Surrogate-model predictions

{"formula": "film of Ti2N (111) on SmRh (100)", "xc": "ML-predicted r2SCAN+rVV10", "work of separation [J/m²]": 4.22}
{"formula": "film of BaZnO2 (0001) on K3As (10-10)", "xc": "ML-predicted r2SCAN+rVV10", "work of separation [J/m²]": 0.86}
{"formula": "film of Cs (100) on RuAl (110)", "xc": "ML-predicted r2SCAN+rVV10", "work of separation [J/m²]": 1.17}
{"formula": "film of Ni3Sn4 (001) on VB (010)", "xc": "ML-predicted r2SCAN+rVV10", "work of separation [J/m²]": 3.31}
{"formula": "I4/mmm Pa(101) on Fd-3m Ge(111)", "xc": "ML-predicted r2SCAN+rVV10", "remark": "this method failed a lab check: work of separation", "work of separation [J/m²]": 2.59}
{"formula": "film of TaP (001) on TaAs (001)", "xc": "ML-predicted r2SCAN+rVV10", "work of separation [J/m²]": 6.53}
{"formula": "V (110) on W5Si3 (101)", "xc": "ML-predicted r2SCAN+rVV10", "remark": "this method has passed no lab check, and failed one on pairs that react", "work of separation [J/m²]": 5.06}
{"formula": "film of Li (110) on BaTe (100)", "xc": "ML-predicted r2SCAN+rVV10", "remark": "this method failed a lab check: work of separation", "work of separation [J/m²]": 0.55}
{"formula": "film of MgTe2O5 (001) on tetragonal ZrO2 (001)", "xc": "ML-predicted r2SCAN+rVV10", "work of separation [J/m²]": 0.43}
{"formula": "Cmcm VB(010) on F-43m NbRuSb(110)", "xc": "ML-predicted r2SCAN+rVV10", "remark": "this method failed a lab check: work of separation", "work of separation [J/m²]": 3.95}
{"formula": "film of TaMoN (001) on TiSi (210)", "xc": "ML-predicted r2SCAN+rVV10", "work of separation [J/m²]": 1.68}
{"formula": "Zr(0001) on WSi2(101) (molybdenum disilicide structure)", "xc": "ML-predicted r2SCAN+rVV10", "remark": "this method has passed no lab check, and failed one on pairs that react", "work of separation [J/m²]": 4.18}
{"formula": "film of ZnPtF6 (01-12) on NaMgF3 (001)", "xc": "ML-predicted r2SCAN+rVV10", "work of separation [J/m²]": 0.96}
{"formula": "film of MgGeAs2 (110) on Na2O (111)", "xc": "ML-predicted r2SCAN+rVV10", "work of separation [J/m²]": 0.29}
{"formula": "film of CoSi (110) on Ti3InN (100)", "xc": "ML-predicted r2SCAN+rVV10", "work of separation [J/m²]": 3.32}
{"formula": "film of Nb3Au (100) on Ba3SiO5 (001)", "xc": "ML-predicted r2SCAN+rVV10", "remark": "this method failed a lab check: work of separation", "work of separation [J/m²]": 1.86}